Machine-learning estimates, not calculations

formula; case; theory; result
4H-SiC; Ge on the C sublattice as a nearest neighbour of an empty C lattice site; ML-predicted HSE06; binding energy for Ge_C(0) + v_C(+2) → Ge_C–v_C(+2) 0.98 eV
α-quartz SiO2; B_Si substitutional defect in the first coordination shell of a single Si interstitial; ML-estimated HSE06; reaction energy gain for B_Si(-1) + Si_i(-1) → B_Si–Si_i(-2) -0.16 eV
wurtzite GaN; nearest-neighbour pair of the In_Ga substitutional defect and the N vacancy; ML-estimated HSE06; binding energy of the complex formed via In_Ga(0) + v_N(+2) → In_Ga–v_N(+2) 0.39 eV
Hf0.5Zr0.5O2 in hafnia's polar orthorhombic form, with Hf and Zr in alternate (001) planes; Y atom occupying a Zr site beside a K_Zr substitution; ML-HSE06; charge-neutral pair binding energy 0.67 eV
monoclinic HfO2; F at an interstitial site adjacent to B on the Hf sublattice; ML-HSE06; binding energy (positive if they attract) (B_Hf(-3) + F_i(-1) → B_Hf–F_i(-4)) 0.03 eV